Q: What does ML-r2SCAN+rVV10 shifted to the HSE06 gap give for BiSbBr6 in P1, #1?
A: The optical anisotropy Δn (589 nm) is 0.091.

Q: What does ML-r2SCAN+rVV10 shifted to the HSE06 gap give for K2Rb3H5C5N10 in P21/m?
A: The optical anisotropy Δn (589 nm) is 0.209.